Surrogate-model predictions

Crystal	Method	Remark	Work of separation [J/m²]
Pbcn AlTaO4(010) on F-43m SiC(110)	surrogate r²SCAN+rVV10	-	1.79
Re(10-10)/OsAl2(110) junction	surrogate r²SCAN+rVV10	this method failed a lab check: work of separation	4.85
NbAu2(10-11)/hexagonal CdSe(10-10) junction	surrogate r²SCAN+rVV10	this method failed a lab check: work of separation	1.29
Ac(100)/ScNi2(110) junction	surrogate r²SCAN+rVV10	-	2.78